Estimated by a model fitted to DFT

Compound; Symmetry; Case; Theory; Binding energy in the neutral charge state [eV]
C; Fd-3m; As_C-Ni_i pair; ML-estimated HSE06; 2.64